{"formula": "Sr2ZnAs2", "sg": "Ibam", "xc": "ML-DFT-HSE06", "formation energy from the elements [eV per atom]": -1.11}
{"formula": "Ag2GaAlS4", "sg": "I-4, no. 82", "case": "In_Ga center", "xc": "ML-r2SCAN with HSE06 band edges", "remark": "further charges may be stable", "(+/0) charge transition level above the VBM [eV]": 0.01}
{"formula": "In3Ga4SbTe7", "sg": "P21/c, no. 14", "xc": "ML-DFT-r2SCAN", "predicted energy band gap [eV]": 0.84}
{"formula": "CaZnOS", "sg": "P63mc", "case": "Sb on S's site", "xc": "an ML model of the study of a defect (r2SCAN, against HSE06's band edges, with one trapped carrier's self-interaction removed)", "remark": "further charges may be stable", "ΔH_f of the defect at E_F = E_VBM + E_g/2 in its most favorable growth limit [eV]": 1.83}